# Predictions of a model fitted to DFT

amorphous Si95Ge4Al1 oxynitride with 35% N was studied in ML-r2SCAN+rVV10 (remark: a learned potential made the glass), where its modulus of elasticity in tension equals 125 GPa.
amorphous Ti72Si22W6 oxide was studied in ML-r2SCAN+rVV10 (remark: a learned potential made the glass), where its modulus of elasticity in tension equals 91 GPa.